Q: What does ML-r2SCAN+rVV10 with HSE06 band edges give for thorium dioxide (111) (fluorite structure) with a beryllium (0001) overlayer?
A: The electron barrier is 2.68 eV.

Q: What does ML-r2SCAN+rVV10 with HSE06 band edges give for potassium tantalate (110) (cubic perovskite structure) with an indium (101) overlayer?
A: The electron barrier is -0.57 eV.

Q: What does ML-r2SCAN+rVV10 with HSE06 band edges give for sodium fluoride (110) (rock salt structure) with an antimony (0001) overlayer?
A: The electron barrier is 4.53 eV.

Q: What does ML-r2SCAN+rVV10 with HSE06 band edges give for magnesium carbonate (101̄4) (calcite structure) with a ruthenium aluminide (110) overlayer?
A: The electron barrier is 2.66 eV.